Machine-learning estimates, not calculations

compound	space group	system	theory	result
hexagonal La2O3	-	C on La's site next to Sn on La's site	ML-HSE06	pair binding energy at total charge -2 1.05 eV
α-Al2O3	-	nearest-neighbor pair of C substituting for O and As at an Al site	ML-estimated HSE06	pair binding energy (As_Al(0) + C_O(-2) → As_Al–C_O(-2)) 2.06 eV
HfO2	Pca21	one S atom in place of a host O atom in the first coordination shell of one Zr atom in place of a host Hf atom	ML-estimated HSE06	pair binding energy at total charge +6 0.03 eV
4H-SiC	-	Sb on Si's site next to interstitial H	ML-predicted HSE06	complex binding energy with E_F at mid-gap 0.26 eV
monoclinic ZrO2	-	1NN complex of the Na_Zr substitutional defect with Si occupying one Zr site	ML-predicted HSE06	fixed-charge binding energy (q = -1) 1.29 eV
zinc-blende GaSb	-	interstitial N atom adjacent to Be occupying one Ga site	ML-estimated HSE06	charge-neutral pair binding energy 1.04 eV
Si2N2O	Cmc21	complex of the Cd_Si substitutional defect and a single Al atom replacing Si at nearest-neighbour separation	ML-predicted HSE06	binding energy (positive if they attract) (Al_Si(-1) + Cd_Si(-2) → Al_Si–Cd_Si(-3)) -1.48 eV
2H-WS2	P63/mmc	Ti substituting for W beside a P_W substitution	estimated HSE06	association energy for P_W(0) + Ti_W(0) → P_W–Ti_W(0) 0.21 eV
diamond	-	O on C's site next to interstitial Cu	ML-estimated HSE06	binding energy for O_C(0) + Cu_i(+1) → O_C–Cu_i(+1) 1.99 eV
diamond cubic Si	-	V_Si-Na_i complex	surrogate HSE06	fixed-charge binding energy (q = +1) 0.53 eV
β-Si3N4	-	Na on Si's site next to a vacancy of Si	estimated HSE06	binding energy for all-neutral constituents 3.13 eV
crystalline InGaZnO4, with Ga and Zn ordered in rows	-	nearest-neighbor pair of an extra, interstitial Cr atom and Ga in place of one O atom	estimated HSE06	binding energy (positive if they attract) (Ga_O(+5) + Cr_i(+3) → Ga_O–Cr_i(+8)) -2.4 eV
wurtzite AlN	P63mc	O_N-Sn_Al pair	ML-HSE06	binding energy (positive if they attract) (O_N(-1) + Sn_Al(-1) → O_N–Sn_Al(-2)) 1.76 eV
bixbyite In2O3	-	complex of a S atom occupying an O site and substitutional Ti on the In sublattice	ML-predicted HSE06	charge-conserving binding energy for S_O(+6) + Ti_In(+1) → S_O–Ti_In(+7) -0.92 eV
c-BN	-	B monovacancy paired with Mg substituting for B at nearest-neighbour distance	ML-HSE06	binding energy of the complex formed via Mg_B(-1) + v_B(0) → Mg_B–v_B(-1) 1.22 eV
alpha-quartz SiO2	-	interstitial Na atom immediately neighbouring one Ca atom in place of a host Si atom	ML-predicted HSE06	complex binding energy, Ca_Si(-1) + Na_i(+1) → Ca_Si–Na_i(0) 1.82 eV
anatase TiO2	-	single Co interstitial directly beside Sr substituting for Ti	estimated HSE06	binding energy (positive if they attract) (Sr_Ti(-2) + Co_i(+2) → Sr_Ti–Co_i(0)) 0.48 eV
rock-salt MgO	-	S occupying one O site and Sc on the Mg sublattice on neighbouring sites	ML-HSE06	binding energy (positive if they attract) (S_O(0) + Sc_Mg(0) + e⁻ → S_O–Sc_Mg(-1)) 0.43 eV
ZrSiO4	I41/amd	substitutional N on the O sublattice next to a Ti atom occupying a Si site	ML-HSE06	equilibrium binding energy at the valence band's top 0.52 eV
beta-Ga2O3	C2/m	B on the Ga site next to an O_i interstitial	surrogate HSE06	stabilization energy of the pair in B_Ga(0) + O_i(+1) → B_Ga–O_i(+1) 0.93 eV
HfZrO4	Pc	C on O's site next to Sr on Hf's site, an ordered alloy	surrogate HSE06	reaction energy gain for C_O(0) + Sr_Hf(-2) → C_O–Sr_Hf(-2) 0.5 eV
rutile GeO2	-	nearest-neighbor pair of a Fe atom at an interstitial site and a Ge vacancy	ML-estimated HSE06	binding energy (positive if they attract) (between neutral defects) 7.32 eV
zinc-blende SiGe	-	Be_i interstitial beside substitutional tin on the germanium sublattice, an ordered alloy	ML-HSE06	Fermi-level-dependent binding energy at the valence band's top 0.1 eV
cubic Y2O3	Ia-3	nearest-neighbor pair of a vacancy on the yttrium site and scandium substituting for yttrium	estimated HSE06	complex binding energy, Sc_Y(0) + v_Y(+1) → Sc_Y–v_Y(+1) 0.53 eV
ceria (CeO2)	Fm-3m	C occupying one Ce site and substitutional Ge on the Ce site on neighbouring sites	estimated HSE06	binding energy associated with C_Ce(+1) + Ge_Ce(0) → C_Ce–Ge_Ce(+1) 0.92 eV
rutile SnO2	-	Zr occupying one Sn site adjacent to the Ca-on-Sn substitution	ML-HSE06	binding energy (attraction positive) for Ca_Sn(-2) + Zr_Sn(0) → Ca_Sn–Zr_Sn(-2) 0.24 eV
molybdenite (MoS2)	P63/mmc	Al_Mo-P_S complex	ML-predicted HSE06	association energy for Al_Mo(-1) + P_S(-1) + 2 h⁺ → Al_Mo–P_S(0) 0.5 eV
tetragonal SrTiO3	I4/mcm	Mo on Sr's site next to Se on O's site	ML-HSE06	binding energy (positive if they attract) (Fermi level at the conduction band's bottom) 0.64 eV
hafnon, HfSiO4	-	O monovacancy as a nearest neighbour of a vacancy on the Hf sublattice	ML-HSE06	binding energy (Fermi level at the conduction band's bottom) -1.82 eV
zinc-blende GaAs	-	substitutional Al on the Ga site with As substituting for Ga as its nearest neighbour	ML-estimated HSE06	binding energy of the complex formed via Al_Ga(0) + As_Ga(+1) → Al_Ga–As_Ga(+1) 0.03 eV
fluorite CaF2	-	C on Ca's site next to Sn on Ca's site	ML-estimated HSE06	binding energy (attraction positive) for C_Ca(-3) + Sn_Ca(0) → C_Ca–Sn_Ca(-3) 2.19 eV
zinc-blende ZnS	F-43m	complex of iron in place of one zinc atom and a hydrogen interstitial	ML-HSE06	binding energy (positive if they attract) (Fe_Zn(0) + H_i(-1) → Fe_Zn–H_i(-1)) 0.47 eV